Learned estimates of DFT results for known or invented materials.

ML-r2SCAN gives rhombohedral Ni3AcZr2 (R-3m, No. 166) a ratio of bulk modulus to shear modulus of 3.0.

ML-r2SCAN gives InPd8 (I222) a ratio of bulk modulus to shear modulus of 3.6.

ML-r²SCAN+rVV10 predicts that monoclinic Ba2SiTe2S2 (P21/m, No. 11) has a ratio of bulk modulus to shear modulus of 1.8.

ML-r2SCAN predicts that monoclinic Mg5NiIr6 (P2/m, No. 10) has a ratio of bulk modulus to shear modulus of 2.1.

ML-r2SCAN predicts that orthorhombic IrTaP (Pnma, No. 62) has a ratio of bulk modulus to shear modulus of 3.2.

ML-r2SCAN predicts that Ca4Ir6O19 (I23) has a ratio of bulk modulus to shear modulus of 2.9.

ML-r²SCAN+rVV10 predicts that La3TeS3 (R-3) has a ratio of bulk modulus to shear modulus of 2.1.

ML-r²SCAN+rVV10 predicts that C6H6CeBrO8Se (P-1) has a ratio of bulk modulus to shear modulus of 2.2.

ML-r2SCAN predicts that InFeAgRh (P4/mmm) has a ratio of bulk modulus to shear modulus of 3.3.

ML-r2SCAN gives BaMg2Ag (Cmcm) a ratio of bulk modulus to shear modulus of 1.9.

ML-r2SCAN gives monoclinic In5Sc3O12 (P21/m, No. 11) a ratio of bulk modulus to shear modulus of 2.7.

ML-r²SCAN+U predicts that trigonal Np6Ge2PbN12 (P-3m1, No. 164) has a ratio of bulk modulus to shear modulus of 2.1.

ML-r2SCAN gives orthorhombic CuRh2Sr3 (Cmmm, No. 65) a ratio of bulk modulus to shear modulus of 2.2.

ML-r2SCAN gives tetragonal SnLa6Ge (P4/mmm, No. 123) a ratio of bulk modulus to shear modulus of 1.9.

ML-r2SCAN predicts that YNi3P2 (Pmmn) has a ratio of bulk modulus to shear modulus of 2.1.

ML-r2SCAN predicts that hexagonal MnCrGe (P-62m, No. 189) has a ratio of bulk modulus to shear modulus of 1.5.

ML-r2SCAN gives monoclinic GaPtLa2 (P21/m, No. 11) a ratio of bulk modulus to shear modulus of 3.9.

ML-r²SCAN+rVV10 gives LaHBr2 (P63/mmc) a ratio of bulk modulus to shear modulus of 1.7.

ML-r²SCAN+rVV10 gives monoclinic cesium hexabromotantalate(V) (C2/c, No. 15) a ratio of bulk modulus to shear modulus of 1.9.

ML-r2SCAN predicts that Ag2PdI2O7 (C2/c) has a ratio of bulk modulus to shear modulus of 3.5.

ML-r²SCAN+rVV10 gives rhombohedral PtTe2Se4 (R3, No. 146) a ratio of bulk modulus to shear modulus of 2.5.

ML-r2SCAN predicts that orthorhombic Al6Zr5 (Cmmm, No. 65) has a ratio of bulk modulus to shear modulus of 1.5.

ML-r2SCAN gives Hf4Cu2RuC5 (C2/m) a ratio of bulk modulus to shear modulus of 1.7.

ML-r2SCAN gives tetragonal Sc2BC2 (I4/mmm, No. 139) a ratio of bulk modulus to shear modulus of 2.1.